Approximate values from a learned model.

Sr12Bi2NO6 (space group C2/m, no. 12) by ML-HSE06 => estimated band gap 0.0 eV
CaNdRhTiO6 (space group Pc, no. 7) by ML-HSE06 (remark: 4f levels left out) => estimated band gap 2.9 eV